Machine-learning estimates, not calculations

Calculations on vacancy-assisted diffusion of substitutional beryllium on silicon sites in silicon (Si) (doubly positive) with ML-estimated DFT-r2SCAN yield a migration barrier of 1.47 eV.
With estimated DFT-HSE06, we obtain for diffusion of interstitial tantalum in θ-alumina in C2/m (net charge +5) a migration barrier of 2.42 eV.
Calculations on vacancy-assisted diffusion of substitutional zinc on silicon sites in 3C-silicon carbide in F-43m (net charge 0) with ML-predicted DFT-r2SCAN yield a migration barrier of 4.86 eV.
With estimated DFT-r2SCAN, we obtain for diffusion of interstitial boron in zinc oxide (ZnO) (singly positive) a migration barrier of 1.13 eV.
Calculations on diffusion of interstitial platinum in cuprite cuprous oxide in Pn-3m (net charge 0) with ML-estimated DFT-r2SCAN yield a migration barrier of 0.77 eV.
Calculations on vacancy-assisted diffusion of substitutional titanium on germanium sites in germanium (Ge) (singly positive) with estimated DFT-HSE06 yield a migration barrier of 1.52 eV.
With ML-DFT-r2SCAN, we obtain for Te migration by the interstitial mechanism in GeO2 in P42/mnm (rutile, charge -2) a migration barrier of 1.22 eV.
With ML-estimated DFT-r2SCAN, we obtain for Fe migration by the interstitial mechanism in YOF in R-3m (rhombohedral, charge +2) a migration barrier of 2.08 eV.
Calculations on vacancy-assisted diffusion of substitutional rhenium on gold sites in gold (Au) with surrogate DFT-r2SCAN yield a migration barrier of 1.37 eV.
With estimated DFT-HSE06, we obtain for diffusion of interstitial ruthenium in monoclinic hafnium oxide in P2_1/c (doubly positive) a migration barrier of 3.56 eV.
With ML-DFT-HSE06, we obtain for K migration by the interstitial mechanism in SnO in P4/nmm (tetragonal, charge +1) a migration barrier of 0.56 eV.
With estimated DFT-r2SCAN, we obtain for Ge migration by the vacancy mechanism in ZrN in Fm-3m (rock-salt, on Zr's site, paired with a vacancy of Zr) a migration barrier of 3.14 eV.
Calculations on diffusion of interstitial vanadium in zincblende boron arsenide in F-43m (singly positive) with ML-estimated DFT-r2SCAN yield a migration barrier of 2.46 eV.
Calculations on diffusion of interstitial nitrogen in bixbyite scandium oxide in Ia-3 (singly negative) with ML-predicted DFT-r2SCAN yield a migration barrier of 1.52 eV.
Calculations on vacancy-assisted diffusion of substitutional palladium on silicon sites in fluorite-type nickel disilicide in Fm-3m with ML-DFT-r2SCAN yield a migration barrier of 1.77 eV.
Calculations on Ta migration by the vacancy mechanism in GaP in F-43m (zinc-blende, on Ga's site, paired with a vacancy of Ga, charge -1) with ML-predicted DFT-r2SCAN yield a migration barrier of 2.25 eV.
Calculations on vacancy-assisted diffusion of substitutional lanthanum on zinc sites in zinc telluride (ZnTe) (singly negative) with estimated DFT-r2SCAN yield a migration barrier of 1.66 eV.
Calculations on diffusion of interstitial chlorine in magnesium oxide (MgO) (singly positive) with ML-DFT-r2SCAN yield a migration barrier of 1.62 eV.
Calculations on vacancy-assisted diffusion of substitutional silicon on arsenic sites in aluminum arsenide (AlAs) (doubly positive) with surrogate DFT-r2SCAN yield a migration barrier of 2.26 eV.
With ML-estimated DFT-r2SCAN, we obtain for diffusion of interstitial helium in tetragonal zirconia in P4_2/nmc (net charge 0) a migration barrier of 1.2 eV.
With estimated DFT-HSE06, we obtain for diffusion of interstitial chromium in gallium arsenide (GaAs) (triply positive) a migration barrier of 1.36 eV.
Calculations on Zr migration by the interstitial mechanism in ZnSe in F-43m (zinc-blende, charge +4) with ML-DFT-r2SCAN yield a migration barrier of 1.81 eV.
Calculations on diffusion of interstitial manganese in ordered ferroelectric Hf0.5Zr0.5O2 in Pc (doubly positive) with ML-predicted DFT-HSE06 yield a migration barrier of 2.42 eV.
With surrogate DFT-r2SCAN, we obtain for Be migration by the interstitial mechanism in BN in F-43m (zinc-blende, charge +2) a migration barrier of 1.46 eV.